amorphous silicon magnesium oxynitride (Si0.8Mg0.2O0.844N0.637) / ML-r²SCAN (remark: a learned potential made the glass) / static dielectric constant: 7.25
a-Nb0.53Ga0.42La0.05O2.03 / ML-r²SCAN (remark: a learned potential made the glass) / static dielectric constant: 16.1
amorphous La0.69C0.31 alloy (ρ = 2.476 g/cm³) / ML-r²SCAN (remark: a learned potential made the glass) / static dielectric constant: 18.4
a-ZrSiTiOx (Zr:Si:Ti = 50:44:6) / ML-r²SCAN (remark: a learned potential made the glass) / static dielectric constant: 11.8
a-Te0.53Ge0.27P0.11Se0.09 / ML-r²SCAN (remark: a learned potential made the glass) / static dielectric constant: 23.2
a-Si0.55P0.38Y0.07O2.16 / ML-r²SCAN (remark: a learned potential made the glass) / static dielectric constant: 4.70
a-Si28.3B7.5O56.4N7.7 / ML-r²SCAN (remark: a learned potential made the glass) / static dielectric constant: 4.04
amorphous Ge78Si14B8 oxynitride with 27% N / ML-r²SCAN (remark: a learned potential made the glass) / static dielectric constant: 7.24
amorphous Hf37Al37Zr26 oxynitride with 28% N / ML-r²SCAN (remark: a learned potential made the glass) / static dielectric constant: 19.0
amorphous Ta56Ti38Lu6 oxide / ML-r²SCAN (remark: a learned potential made the glass) / static dielectric constant: 21.8
a-In0.87P0.13Ox / ML-r²SCAN (remark: a learned potential made the glass) / static dielectric constant: 14.8
amorphous Zn82Al11Co7 oxide / ML-r²SCAN (remark: a learned potential made the glass) / static dielectric constant: 11.8